ML-r2SCAN predicts that amorphous W39N47Hf14 at 2.666 g/cm³ (remark: a learned potential made the glass) has an εs of 17.5.

ML-r²SCAN+U+rVV10 predicts that Cr2Pt2O11 (Pmmn) has a shear modulus of elasticity of 26.9 GPa.

ML-r2SCAN predicts that the a-Al₂O₃/Ru₃Nb interface (remark: a learned potential made the glass; this method failed a lab check) has an effective work function of 4.32 eV.

ML-r²SCAN+U gives the copper cadmium oxide CuCdO₂ (#58) a ΔHf of -1.01 eV per atom.

ML-r2SCAN gives BeNi₂O₉Rh₂Sc₂ (#74) a static dielectric constant ε0 of 12.1.

ML-r²SCAN+rVV10 gives Ba₅CsFrIn₆Sb₁₄ (#11) a shear modulus of elasticity of 16.3 GPa.

ML-r²SCAN with HSE06 band edges gives ErPt3 on 4H-SiC(000-1) (remark: this method failed a lab check; 4f levels left out) an Ec − EF at the interface of 1.17 eV.

ML-r2SCAN gives the (001) surface of Bi4TeSe5 (I4/m) a surface formation energy of 0.17 J m-2.

an ML model of a learned potential gives amorphous As81Mg19 oxide a density ρ of 3.48 g/cc.

ML-r2SCAN predicts that Ga and Cd on each other's sites in Cd4InGaO7 (P63/mmc) (charge: 0) has an antisite pair formation energy (nearby sites) of 0.28 eV.

ML-r²SCAN+rVV10 predicts that In2Al3Sb5 (Imm2) (remark: without LO-TO splitting) has a highest Γ-point phonon frequency of 322 cm^-1.

an ML model of the study of a defect (r²SCAN+rVV10, against HSE06's band edges) predicts that H at an interstitial site (Hᵢ) in CeF₂O₆P₂ (#123) (remark: further charges may be stable) has a formation energy of the defect with the Fermi level at mid-gap, under growth conditions that favour it of -0.17 eV.

ML-G0W0 with spin-orbit coupling predicts that the lithium strontium tantalum oxide LiSrTaO₄ (#91) has an estimated E_gap of 6.49 eV.

ML-r²SCAN+rVV10 with HSE06 band edges predicts that the Ag(111)–PtSe₂ monolayer interface (remark: this method failed a lab check) has an Ec − EF at the interface of 0.73 eV.

ML-r²SCAN with HSE06 band edges gives Ge-site Cd (Cd(Ge)) in GeTe₂ (#122) (under the most favorable growth conditions for the defect) (remark: further charges may be stable) a defect formation energy E^f for a mid-gap Fermi level of 0.83 eV.

ML-r2SCAN gives the (001) surface plane of aluminum selenide Al₂Se₃ (#12) (from the bulk band edges) a VBM depth below vacuum of 5.93 eV.